formula	symmetry	system	theory	remark	result
amorphous 49.3Ga2O3-50.7TiO2 (mol%)	-	-	ML-r2SCAN+rVV10	a learned potential made the glass	density 4.69 g/cm³
Ba3Sn2	P4_32_12	Ir_Sn defect, growth conditions giving the lowest defect formation energy	ML-r2SCAN with HSE06 band edges	further charges may be stable	formation energy with Fermi level in mid gap 2.01 eV
SrSm2PtO5	P4/mbm	-	ML-r2SCAN	-	static dielectric constant 25.0
CaY2Cu2Al7	R-3m	-	ML-r2SCAN	-	predicted band gap 0.00 eV
SrCeO2Br	Cmc2_1	-	ML-r2SCAN+U	-	shear modulus 21.3 GPa
FeOF	Pmn2_1	at a temperature of 300 K	ML-r2SCAN+U	-	isotopically pure lattice thermal conductivity 8.0 W/(m K)
Sr2CaSb2F12	P4/nmm	-	ML-r2SCAN+rVV10	without LO-TO splitting	highest zone-center phonon frequency 539 cm-1
amorphous As13Ge20Se67	-	-	ML-r2SCAN with HSE06's shift	a learned potential made the glass; this method failed a lab check	predicted Tauc gap 1.71 eV
CoTiTa2O8	C2/m	-	ML-r2SCAN+U	-	predicted band gap 2.27 eV
Fr2ICl	R-3m	-	ML-r2SCAN+rVV10	-	bulk modulus 12.3 GPa
Zr2BiO2	Pn-3	V_O migration, path: the easiest	ML-r2SCAN on a learned potential's paths	-	migration barrier 1.46 eV
Sr4SbAsO	I4mm	C_As defect	ML-DD-RSH-CAM	further charges may be stable	transition level above valence band (0/-1) 1.27 eV
AlInGaCuS4	I-4	(110) surface	ML-r2SCAN	-	surface energy 0.50 J/m2
Dy2Pt2Pb	P4/mbm	-	ML-r2SCAN	-	phonon-limited resistivity at 300 K 26.1 μΩ cm
(110)-oriented AlBN2 surface	Cmc2_1	-	ML-r2SCAN	-	ionization energy 5.94 eV
HfZn9In2	C222	-	ML-r2SCAN	-	predicted band gap 0.00 eV